Machine-learning estimates, not calculations

4H-SiC (P63mc), nearest-neighbor pair of N replacing a C atom and Bi in place of one Si atom
functional: surrogate HSE06
binding energy (attraction positive) for Bi_Si(+1) + N_C(+1) → Bi_Si–N_C(+2): -0.47 eV